The following values are all machine-learning estimates of the named functional's results, rather than calculations or measurements. Some random noise has been added.

For a system consisting of Pt(111) on ZrO2(210) (polar orthorhombic hafnia structure) with Cl at 1/4 monolayer coverage trapped beneath the film (remark: not checked against measurements), the surrogate r2SCAN relaxed film-substrate work of separation is 0.3 J/m².
The surrogate r2SCAN functional places the relaxed interfacial work of separation for the Ag(111)-on-fluorite-type CoSi2(111) interface carrying 9.4 atoms of F per square nanometre (remark: not checked against measurements) at about 0.2 J/m2.
For reference, the surrogate r2SCAN+rVV10 relaxed film-substrate work of separation for Pt3Sn(111) on wolframite-type InTaO4(010) with 5.4 atoms/nm² of H trapped beneath the film (remark: this method failed a lab check: a work of adhesion's change between two substrates) is 1.06 J/m2.
For a film of Ta(110) on rock salt-type NaCl(001) with a sheet density of 1.0e15 S atoms per cm² at the interface (remark: not checked against measurements), we find the surrogate r2SCAN relaxed work of separation to be about 0.1 J/m2.
The surrogate r2SCAN value of the relaxed interfacial work of separation for the Nb(110)/HfSi(210) (FeB structure) junction incorporating a sheet density of 1.3e15 N atoms per cm² (remark: not checked against measurements) is 1.83 J/m2.
Checked the surrogate r2SCAN+rVV10 relaxed film-substrate work of separation for the Cu(111)/Cu2O(111) (cuprite structure) boundary decorated with C at an areal density of 7.5 nm^-2 (remark: this method failed a lab check: a work of adhesion's change between two substrates) and got 1.13 J/m2.
Entry for the Pt(111)-on-O-ended PtCoO2(0001) (delafossite structure) interface carrying 0.57 ML of O (remark: not checked against measurements): surrogate r2SCAN separation energy per unit area (after relaxation, impurity kept on the side that minimizes the energy) = 0.0 J/m².
The surrogate r2SCAN+rVV10 value of the impurity-modified work of separation for Co(0001)/In2O3(01-12) (corundum structure) with a sheet density of 4.7e14 N atoms per cm² between film and substrate (remark: this method failed a lab check: a work of adhesion's change between two substrates) is 1.79 J/m².
The relaxed work of adhesion that surrogate r2SCAN assigns to fluorite-type NiSi2(111) covered first with C at a coverage of 1/4 ML and then with TiAl(101) (remark: not checked against measurements) is 2.5 J/m².
